Learned estimates of DFT results for known or invented materials (not calculations):

We ran ML-r2SCAN+rVV10 on the interface between Ru(0001) and Mo-terminated CuAl2-type Mo2B(001) (remark: this method failed a lab check) and found that its reversible work per unit area to separate the interface into two free surfaces is 5.8 J/m². When the interface between Al3Sc(111) and wurtzite-type BeO(11−20) is calculated with ML-r2SCAN+rVV10 (remark: this method failed a lab check), the reversible work per unit area to separate the interface into two free surfaces is 0.5 J/m². We ran ML-r2SCAN+rVV10 on the interface between Al(111) and Ta-terminated 211 MAX-type Ta2AlC(0001) (remark: this method failed a lab check) and found that its reversible work per unit area to separate the interface into two free surfaces is 4.1 J/m². When Rh(111) on CeO2(110) (fluorite structure) is calculated with ML-r2SCAN+rVV10 (remark: this method failed a lab check), the reversible work per unit area to separate the interface into two free surfaces is 1.7 J/m². We ran ML-r2SCAN+rVV10 on the interface between Fe(110) and CrB-type VB(111) (remark: this method failed a lab check) and found that its reversible work per unit area to separate the interface into two free surfaces is 5.0 J/m². We ran ML-r2SCAN+rVV10 on the interface between Nb(110) and X2 oxyorthosilicate-type Y2SiO5(001) (remark: this method failed a lab check) and found that its reversible work per unit area to separate the interface into two free surfaces is 1.4 J/m². When the interface between Rh(001) and zircon-type YVO4(110) is calculated with ML-r2SCAN+rVV10 (remark: this method failed a lab check), the reversible work per unit area to separate the interface into two free surfaces is 1.3 J/m². We ran ML-r2SCAN+rVV10 on the interface between Sb(0001) and Ti-terminated orthorhombic perovskite-type CaTiO3(010) (remark: this method failed a lab check) and found that its reversible work per unit area to separate the interface into two free surfaces is 0.4 J/m².